The (0001) surface of SrPt3Al2 (P6/mmm) was studied in an ML model of the study of adsorption in HSE06 (starting from r2SCAN's structures), where its adsorption energy E_ads of OH calculated with the HSE06 hybrid functional equals -1.3 eV.
Within ML-RPBE, Ca2Zn2Bi(001) (Immm, No. 71) is found to have a DFT-RPBE adsorption energy E_ads of H of -0.1 eV.
The (10-11) surface of Li6CuIn12 (R-3) was studied in an ML model of the study of adsorption in HSE06+D4 (starting from r2SCAN+rVV10's structures), where its ΔE_C* (HSE06+D4) equals 3.9 eV.
NiLiBi(110) (F-43m, No. 216) was studied in ML-RPBE, where its COOH adsorption energy (RPBE) equals -1.0 eV.